(02-21) rhombohedral Mg2PdAl3 surface (R-3m, rhombohedral) | ML-DFT-r2SCAN | surface energy γ 1.10 J m-2
Ba0.5Pb0.5Sn0.75Ti0.25O3/PbTi0.5Hf0.5O3 heterojunction, strained to CaZrO3 (001) | an ML model of a dielectric-dependent hybrid + spin-orbit coupling (remark: this method failed a lab check) | valence-band edge of Ba0.5Pb0.5Sn0.75Ti0.25O3 above that of PbHf0.5Ti0.5O3 -0.71 eV